According to ML-r2SCAN, the (110) facet of Cs2YF5 [Cmcm] has an ionization potential of 6.82 eV.

According to ML-r2SCAN, the (0001) facet of Sc6C5As2 [P-3m1] has a work function of 5.40 eV.

According to ML-HSE06 on a learned potential's paths, vacancy-mediated Ca self-diffusion in calcium chromate [P2_1/c] (ion charge: 2, path: the easiest) has a migration barrier of 1.53 eV.

According to ML-r2SCAN, LaYRhPd [F-43m] has a resistivity at 300 K of 17.1 μΩ cm.

At the ML-r2SCAN level, KPS2O8 [Pm] shows a formation energy of -1.69 eV per atom.

At the ML-r2SCAN level, a dilute Sc solute in In [I4/mmm] shows a heat of solution from its element of -0.90 eV.

According to ML-HSE06 + SOC, the In0.0625Al0.9375As/In0.1875Al0.0625Ga0.75As heterojunction, (110) orientation, at the in-plane lattice constant of In0.6875Ga0.3125P (remark: this method failed a lab check) has a hole barrier from the first layer into the second of -0.47 eV.

At the ML-r2SCAN level, the (1-10) surface of Tl2Cd12Cu12Te13Se13 [P1] shows a surface energy of 0.32 J/m².

According to ML-r2SCAN, dilute-limit In incorporation in ruthenium [P6_3/mmc] has a heat of solution from its element of 1.22 eV.

According to ML-r2SCAN, the (102) facet of SrNd2Co2ZrO8 [P4/mmm] (remark: 4f levels left out) has an ionization potential of 4.16 eV.

At the ML-r2SCAN level, AgPt on amorphous HfO2 with 4.5 O/nm² between them (remark: a learned potential made the glass; this method failed a lab check) shows an effective work function of 5.83 eV.

At the ML-r2SCAN with HSE06 band edges level, Nb incorporated on the Zr sublattice in Hf3ZrO8 [P1] (remark: further charges may be stable) shows a transition level above valence band (0/-1) of 4.24 eV.